The numbers that follow are not calculations or measurements: all are machine-learned estimates of what the specified method would give. Some random noise has been added.

For a complex of bismuth on the carbon site and the platinum interstitial (Bi_C–Pt_i) in 4H-SiC, the binding energy for neutral defects (positive if bound) expected from surrogate HSE is 1.5 eV.
Method: surrogate HSE; property: pairing energy for neutral pair from neutral constituents (positive means attraction); structure: the Sᵢ–Auᵢ center in HfZrO₄ (HZO) (Pc, chemically ordered alloy); value: 1.0 eV.
The binding energy Eb for neutral defects (energy released on pairing) that surrogate HSE assigns to a ruthenium–chlorine defect pair (Ru_Zr–Cl_i) in O4SiZr (I4_1/amd, #141) is about 3.3 eV.
Next is Se on P's site next to interstitial Nb in zinc-blende GaP (F-43m), where surrogate HSE puts the E$_{b}$ for neutral defects (> 0 is attractive) at about 0.8 eV.
With exchange and correlation described by surrogate HSE, the association energy (isolated defects minus complex) for neutral pair from neutral constituents for a vanadium-on-hafnium substitution adjacent to sodium in an interstitial position in monoclinic hafnium dioxide is 1.8 eV.
For reference, the surrogate HSE binding energy (positive if they attract) (between neutral defects) for the Co_In-V_In complex in cubic diindium trioxide is 0.8 eV.
The surrogate HSE prediction for the pair binding energy (isolated defects minus complex) for neutral pair from neutral constituents of a pair made of a Ga-for-Sn substitution and a Co-for-Sn substitution in α-tin monoxide is 0.37 eV.
Using surrogate HSE, we find that the binding energy (positive if they attract) (between neutral defects) for an Au interstitial adjacent to an Y substitutional on Hf (Au_i–Y_Hf) in HfZrO4 (HZO) (Pc, an ordered alloy) is about 1.7 eV.
Question: For the Hf-H pair (Hf_i–H_O) in zircon-type hafnium orthosilicate, what is the E_bind (neutral pair from neutral constituents, positive means attraction) in surrogate HSE? Answer: 2.34 eV.
Surrogate HSE puts the E_bind for neutral pair from neutral constituents (isolated defects minus complex) for the complex formed by interstitial C and an As-for-C substitution in 3C-SiC at about 1.2 eV.
Estimated binding energy E_b (positive means attraction) for neutral defects for Be on Cu's site next to interstitial Ti in Cu2O (Pn-3m) (surrogate HSE): 1.3 eV.
Entry for N on O's site next to interstitial Hf in monoclinic HfO2 (P21/c): surrogate HSE binding energy of the complex for neutral pair from neutral constituents (> 0 is attractive) = 4.5 eV.
